Estimated by a model fitted to DFT

Formula & System & Method & Remark & Trap level E$_{t}$ − E$_{v}$ (3+/+) [eV] \\
\hline
wurtzite gallium nitride & Hf-F pair (Hf$_{Ga}$–F$_{N}$) & ML-estimated HSE & shallow levels aren't counted & 1.89 \\